LiHg₂PS₄ (space group Pmn2₁, #31) by ML-r2SCANh => static dielectric constant 13
amorphous (Ta₂O₅)₀.₃₆₅(SiO₂)₀.₅₄(La₂O₃)₀.₀₉₅ by an ML model of a learned potential => specific mass 5.3 g/cm^3